Estimated by a model fitted to DFT

[ML-estimated r²SCAN+rVV10] Fd-3m NdPt2(110) on Fm-3m LaBi(100): ideal work of separation = 1.9 J m⁻²